# Surrogate-model predictions for known or invented materials

With ML-r²SCAN+U, we obtain for Li$_{6}$Ir$_{2}$O$_{7}$ (C2/m, #12) an electron effective mass m* of 5.4 m₀.
With ML-r²SCAN+U, we obtain for ZrVSn$_{2}$Ge$_{2}$O$_{12}$ (P4$_{2}$nm, #102) an electron effective mass m* of 9.2 m₀.
With ML-r²SCAN+rVV10, we obtain for Ca$_{4}$SbAsI$_{2}$ (P2/m, #10) an electron effective mass m* of 0.43 m₀.
With ML-DFT-r2SCAN, we obtain for KAuH$_{2}$F$_{8}$ (C2/m, #12) an electron effective mass m* of 8.1 m₀.
Calculations on MnBrF (C2/m) with ML-r²SCAN+U+rVV10 yield an electron effective mass m* of 0.75 m₀.
Calculations on NaSnO(AsO4) (C2/c) with ML-DFT-r2SCAN yield an electron effective mass m* of 0.37 m₀.
With ML-r²SCAN+rVV10, we obtain for Bi$_{2}$H$_{8}$Cl$_{3}$CuSb (P-1, #2) an electron effective mass m* of 0.71 m₀.
With ML-r²SCAN+rVV10, we obtain for RbSnYCl$_{6}$ (P-31c, #163) an electron effective mass m* of 3.5 m₀.
With ML-r²SCAN+rVV10, we obtain for C$_{14}$H$_{15}$N$_{3}$O$_{5}$S$_{2}$ (P1, #1) an electron effective mass m* of 8.4 m₀.
With ML-r²SCAN+U, we obtain for Li$_{3}$Ni$_{2}$Al$_{3}$O$_{8}$ (P2/m, #10) an electron effective mass m* of 6.9 m₀.
Calculations on Zn$_{3}$MnS$_{4}$ (I-42m, #121) with ML-r²SCAN+rVV10 yield an electron effective mass m* of 0.34 m₀.
With ML-DFT-r2SCAN, we obtain for Li$_{2}$InPuO$_{8}$ (Cmmm, #65) an electron effective mass m* of 4.4 m₀.
With ML-r²SCAN+U, we obtain for TiAs$_{2}$O$_{6}$ (P1, #1) an electron effective mass m* of 3.6 m₀.
Calculations on CoPdBrCl$_{2}$F (F-43m, #216) with ML-r²SCAN+rVV10 yield an electron effective mass m* of 1.46 m₀.
With ML-DFT-r2SCAN, we obtain for Li$_{2}$SiTeS$_{2}$ (R3, #146) an electron effective mass m* of 0.92 m₀.
With ML-r²SCAN+rVV10, we obtain for C13H8BeN7S (P21/m) an electron effective mass m* of 4.9 m₀.
Calculations on Cd2GaAlS5 (Cmc21) with ML-DFT-r2SCAN yield an electron effective mass m* of 0.258 m₀.
With ML-r²SCAN+U, we obtain for Cr$_{2}$(SeO$_{4}$)$_{3}$ (R-3, #148) an electron effective mass m* of 8.6 m₀.
Calculations on Ca$_{4}$GeI$_{4}$ (C2/m, #12) with ML-r²SCAN+rVV10 yield an electron effective mass m* of 0.45 m₀.
Calculations on VIn$_{2}$Co$_{2}$Br$_{12}$ (Pmmm, #47) with ML-r²SCAN+U+rVV10 yield an electron effective mass m* of 5.9 m₀.
Calculations on AgAsS$_{3}$ (P4$_{2}$/mnm, #136) with ML-r²SCAN+rVV10 yield an electron effective mass m* of 1.27 m₀.
Calculations on CsLaSiTe$_{4}$ (P2$_{1}$/m, #11) with ML-r²SCAN+rVV10 yield an electron effective mass m* of 0.76 m₀.
Calculations on P2NHF4 (P21/c, #14) with ML-DFT-r2SCAN yield an electron effective mass m* of 2.39 m₀.
Calculations on Y$_{2}$GeNbN$_{5}$ (Cmc2$_{1}$, #36) with ML-DFT-r2SCAN yield an electron effective mass m* of 0.47 m₀.